Estimated by a model fitted to DFT

Q: What does surrogate HSE06 give for the (H<sub>i</sub>–Be<sub>Al</sub>) defect complex in α-alumina?
A: The binding energy (positive if they attract) (Be_Al(-1) + H_i(+1) → Be_Al–H_i(0)) is 1.23 eV.